compound & symmetry & system & functional & remark & result \\
\hline
Zr$_5$Al$_{13}$Ge$_2$ & I$\bar{4}$ & - & ML-r2SCAN & - & unscreened plasma frequency 3.16 eV \\
Cu2GeS3 & Pnma & (011) surface & ML-r2SCAN & - & specific surface energy 0.37 J/m² \\
amorphous Zr43Na39Lu12Ti6 oxide & - & - & ML-r2SCAN & a learned potential made the glass & low-frequency dielectric constant 15.7 \\
InAlP$_2$ & I$\bar{4}$2d & Fe atom occupying an In lattice site (Fe$_\text{In}$) & ML-HSE06 & further charges may be stable & E(0/-1) - E$_{VBM}$ 0.92 eV \\
amorphous In80Zn11B9 oxide & - & - & ML-r2SCAN & a learned potential made the glass & low-frequency dielectric constant 15.3 \\
LiMg$_6$Ga$_3$(11$\bar{2}$0) surface & P6$_3$mc & - & ML-RPBE & - & E$_{ad}$ of N using RPBE -0.44 eV \\
RuSi & P4$_2$/mbc & Si–Ru antisite pair, charge: 0 & ML-r2SCAN & - & ΔE for site exchange of a nearby atom pair 4.04 eV \\
KFeZrSe$_3$(011) surface & Cmcm & - & ML-r2SCAN & - & specific surface energy 0.36 J/m² \\
Cr$_3$B$_4$/SiGe (110) Schottky contact & - & - & ML-r2SCAN with HSE06 band edges & this method failed a lab check & φ$_{Bn}$ 0.64 eV \\
YAsO$_4$ & I4$_1$/a & - & ML-r2SCAN & - & direction-averaged phonon thermal conductivity of the isotopically pure crystal at 300 K from the Boltzmann transport equation with r2SCAN 11.1 W m⁻¹ K⁻¹ \\
Li$_2$SrMgAs$_2$ & Pmc2$_1$ & - & ML-r2SCAN & - & effective mass of holes 0.54 m_0 \\
NbSeO$_5$ & P1 & - & ML-r2SCAN & without LO-TO splitting & ω$_{max}$(Γ) 989 cm^-1 \\
SrAs$_2$P(1$\bar{1}$0) surface & P$\bar{1}$ & - & ML-r2SCAN+rVV10 & - & ionization potential (IP) 3.89 eV \\
amorphous Ge17S67Te16 & - & - & ML-r2SCAN+rVV10 & a learned potential made the glass & formation energy -0.08 eV/atom \\
SrCa$_3$Ru$_2$S$_4$O$_4$ & P2$_1$ & - & ML-r2SCAN+rVV10 & - & incompressibility 79 GPa \\
WRh$_3$ & Pm$\bar{3}$m & neutral vacant Rh site (Va$_\text{Rh}$), Rh-rich growth conditions & ML-r2SCAN & - & E$_{form}$ 2.46 eV \\